Surrogate-model predictions for known or invented materials.

Task: estimate the ML-r2SCAN+rVV10 result for amorphous Sn75Si25 oxide (remark: a learned potential made the glass).
Answer: material density 5.44 g cm⁻³

Task: estimate the ML-r2SCAN+rVV10 result for a-La0.38Si0.36Zr0.18B0.08O1.77 (remark: a learned potential made the glass).
Answer: material density 4.66 g cm⁻³

Task: estimate the ML-r2SCAN+rVV10 result for amorphous Al76Nb24 oxide (remark: a learned potential made the glass).
Answer: material density 3.75 g cm⁻³

Task: estimate the ML-r2SCAN+rVV10 result for a-Ta0.64Nb0.23La0.13O2.37 (remark: a learned potential made the glass).
Answer: material density 6.67 g cm⁻³

Q: What does ML-r2SCAN+rVV10 give for amorphous Mo58Hf28Sc14 oxide (remark: a learned potential made the glass)?
A: The material density is 5.73 g cm⁻³.

Q: What does ML-r2SCAN+rVV10 give for a-Te0.55Se0.27Ga0.13Ge0.05 (remark: a learned potential made the glass)?
A: The material density is 5.25 g cm⁻³.

Task: estimate the ML-r2SCAN+rVV10 result for a-Sb0.43Se0.3Te0.27 (remark: a learned potential made the glass).
Answer: material density 5.57 g cm⁻³

Q: What does ML-r2SCAN+rVV10 give for amorphous Al57Ga30Zr13 oxide (remark: a learned potential made the glass)?
A: The material density is 4.12 g cm⁻³.

Q: What does ML-r2SCAN+rVV10 give for a-Te0.4In0.37Se0.23 (remark: a learned potential made the glass)?
A: The material density is 5.60 g cm⁻³.

Q: What does ML-r2SCAN meta-GGA give for amorphous K54W27Zr19 (remark: a learned potential made the glass)?
A: The material density is 4.73 g cm⁻³.

Q: What does ML-r2SCAN+rVV10 give for amorphous Hf63Si31Nb6 oxide (remark: a learned potential made the glass)?
A: The material density is 6.75 g cm⁻³.

Task: estimate the ML-r2SCAN+rVV10 result for a-Te0.52Se0.26As0.13Sn0.09 (remark: a learned potential made the glass).
Answer: material density 5.35 g cm⁻³

Q: What does ML-r2SCAN+rVV10 give for a-HfO2-Na2O-B2O3 (25 mol% Na2O and 3.2 mol% B2O3, balance HfO2) (remark: a learned potential made the glass)?
A: The material density is 6.94 g cm⁻³.

Task: estimate the ML-r2SCAN+rVV10 result for amorphous hafnium aluminum zirconium oxynitride (Al/(Hf+Al+Zr) = 0.19, Zr/(Hf+Al+Zr) = 0.17, N/(N+O) = 0.25) (remark: a learned potential made the glass).
Answer: material density 8.11 g cm⁻³

Q: What does ML-r2SCAN+rVV10 give for amorphous B46Ir24Si23Al7 oxide (remark: a learned potential made the glass)?
A: The material density is 3.60 g cm⁻³.

Task: estimate the ML-r2SCAN+rVV10 result for amorphous silicon zinc zirconium oxynitride (Zn/(Si+Zn+Zr) = 0.16, Zr/(Si+Zn+Zr) = 0.03, N/(N+O) = 0.56) (remark: a learned potential made the glass).
Answer: material density 3.17 g cm⁻³